Estimated by a model fitted to DFT

compound	space group	system	method	result
β-Ga2O3	C2/m	nearest-neighbor pair of Sc replacing a Ga atom and N replacing an O atom	surrogate HSE06	binding energy (positive if they attract) (N_O(-1) + Sc_Ga(0) → N_O–Sc_Ga(-1)) -0.29 eV
tetragonal SrTiO3	I4/mcm	nearest-neighbour pair of one C atom in an interstitial position and substitutional Lu on the Ti site	ML-HSE06	binding energy (positive if they attract) (Lu_Ti(-1) + C_i(-1) → Lu_Ti–C_i(-2)) 0.08 eV
SiGe, ordered as zinc blende (the real alloy is random)	-	interstitial C atom immediately neighbouring C at a site normally held by Si	ML-estimated HSE06	energy lowering upon pairing, C_Si(0) + C_i(+1) → C_Si–C_i(+1) 1.26 eV
wurtzite GaN	-	As_Ga-F_N pair	ML-HSE06	neutral binding energy 1.77 eV
4H-SiC	P63mc	Ni atom at an interstitial site beside O replacing a C atom	ML-estimated HSE06	neutral binding energy 1.32 eV
BN	F-43m	carbon substituting for nitrogen next to a potassium atom at an interstitial site	estimated HSE06	binding energy of the pair in charge state +1 0.43 eV
ferroelectric orthorhombic HfO2	-	missing O atom paired with an extra, interstitial K atom	ML-predicted HSE06	binding energy for all-neutral constituents 1.45 eV
α-Al2O3	-	single P atom replacing Al and interstitial O on neighbouring sites	estimated HSE06	binding energy at E_F = mid-gap 2.48 eV
β-Si3N4	P63/m	one Ga atom in place of a host Si atom next to a vacancy left by a missing Si atom	surrogate HSE06	charge-neutral pair binding energy 0.87 eV
InGaZnO4	P2/m	Ge on Zn's site next to Sn on Ga's site, an ordered alloy	ML-estimated HSE06	E_B (neutral) -0.65 eV
anatase TiO2	I41/amd	interstitial Li next to an extra, interstitial Mn atom	ML-predicted HSE06	complex binding energy for total charge +4 -0.13 eV
litharge-type SnO	-	La-on-Sn substitution directly beside S occupying one O site	estimated HSE06	defect-pair binding energy for La_Sn(-1) + S_O(0) → La_Sn–S_O(-1) 0.01 eV
ceria (CeO2)	Fm-3m	first-neighbour pair formed by the La_Ce substitutional defect and one P atom in place of a host O atom	ML-predicted HSE06	binding energy for all-neutral constituents 2.16 eV
diamond cubic Si	Fd-3m	complex of a Ni atom at an interstitial site and a Si interstitial	ML-estimated HSE06	fixed-charge binding energy (q = 0) 0.79 eV
hafnon, HfSiO4	-	nearest-neighbour pair of a single P atom replacing O and Ga on the Hf sublattice	estimated HSE06	equilibrium binding energy at the valence band's top 2.69 eV
Hf0.5Zr0.5O2 in hafnia's polar orthorhombic form, with Hf and Zr in alternate (001) planes	-	Ca_Zr-Ti_Zr complex	ML-predicted HSE06	binding energy (positive if they attract) (Ca_Zr(-2) + Ti_Zr(0) → Ca_Zr–Ti_Zr(-2)) 0.23 eV
ZnTe	-	defect pair of a vanadium interstitial defect and potassium at the zinc position	ML-HSE06	association energy (positive means attraction) for K_Zn (q = -1) + vanadium_i (q = +1) ⇌ (K_Zn-vanadium_i) (q = 0) 0.6 eV
bulk 2H-MoS2	-	Be on Mo's site next to Re on Mo's site	surrogate HSE06	pair binding energy for a Fermi level at the valence band's top 0.28 eV
alpha-quartz GeO2	-	As-on-O substitution directly beside substitutional Ba on the Ge site	estimated HSE06	association energy for As_O(-1) + Ba_Ge(-2) → As_O–Ba_Ge(-3) -0.49 eV
monoclinic ZrO2	-	1NN complex of Cu on the Zr sublattice with Si at a site normally held by Zr	ML-predicted HSE06	pair binding energy (Cu_Zr(0) + Si_Zr(+1) → Cu_Zr–Si_Zr(+1)) 0.93 eV
α-quartz SiO2	P3221	Ca occupying one Si site adjacent to the F_O substitutional defect	ML-predicted HSE06	binding energy of the pair in charge state -3 -0.41 eV
wurtzite BeO	-	In on Be's site next to Ti on Be's site	ML-estimated HSE06	Fermi-level-dependent binding energy at the conduction band's bottom 0.35 eV
Ge-I	-	nearest-neighbour pair of the Lu-on-Ge substitution and the Ga_Ge substitutional defect	surrogate HSE06	pair binding energy for a Fermi level at mid-gap 0.02 eV
wurtzite AlN	-	nearest-neighbor pair of Zn substituting for Al and Fe substituting for Al	estimated HSE06	pair binding energy at total charge 0 0.34 eV
ZB InP	-	vacancy of In next to interstitial Co	estimated HSE06	binding energy in the neutral charge state 2.65 eV
zinc-blende AlAs	F-43m	Si replacing an As atom beside Sc replacing an Al atom	ML-HSE06	binding energy (positive if they attract) (between neutral defects) 0.11 eV
zinc-blende GaAs	-	Al_Ga-Te_As pair	ML-predicted HSE06	energy gain upon Al_Ga(0) + Te_As(+1) → Al_Ga–Te_As(+1) -0.01 eV